# Surrogate-model predictions for materials that may not exist (not first-principles results)

Calculations on V₂Ta₂Pr₃Si₂B₂₁ [Imm2] with ML-r2SCAN meta-GGA yield a free-carrier plasma frequency of 2.80 eV.